# Estimates from a network trained on simulations for materials that may not exist

[ML-DFT (r2SCAN)] NbTe3Ir3Se (I212121), (211) surface: γ_surf = 0.75 J/m2